Values estimated by a neural network for known or invented materials.

Calculations on a-SiO2/(Ca,Ba)Ox/a-HfO2 (Ca:Ba = 75:25 in the interlayer) with ML-r²SCAN (remark: a learned potential made the glass; this method failed a lab check; the HfO2 is largely crystalline) yield a ΔVt of -1.05 V.